Surrogate-model predictions for materials that may not exist (not simulated directly):

ML-HSE06+SOC run on In₀.₉₃₇₅Al₀.₀₆₂₅As₀.₈₇₅Sb₀.₁₂₅/MgTe₀.₆₂₅Se₀.₃₇₅ (substrate: GaSb(001)) (remark: this method failed a lab check) finished: hole barrier from the first layer into the second = 1.0 eV
ML-r2SCAN+rVV10 run on Mo(110) deposited on TiSi(110) (FeB structure) (remark: this method failed a lab check) finished: work of separation = 4.0 J/m²
ML-RPBE run on CeRh₂GeSi(0 0 1) slab (space group I4mm) finished: adsorption energy of O by RPBE = -1.8 eV
ML-r2SCAN meta-GGA run on GaAg₃RhAuO₆ (space group R3m), at 300 K finished: isotopically pure lattice thermal conductivity = 12 W/(m K)